Estimates, from a fitted model

# ML-estimated electrical resistivity [microhm-centimetres]; ML-estimated thermal conductivity κ [W/(m K)]; ML-estimated highest phonon frequency [cm⁻¹]; ML-estimated Debye temperature [K]
CeHf₂ZnSi₂Rh₂, 101, 7.3, 370, 290
NaCu₄S₃, 111, 3.85, 314, 260
Tm(FeSi)₂, 94, 13.1, 429, 410
Ag(NiS)₂, 61, 12.8, 367, 270
YbGa2O2, 91, 2.84, 505, 320
BiLuMn, 182, 2.21, 191, 190
Nb₃AlC₂, 98, 16.0, 636, 590
ordered Sr₀.₃₇₅Ca₀.₆₂₅, 14.0, 54, 148, 190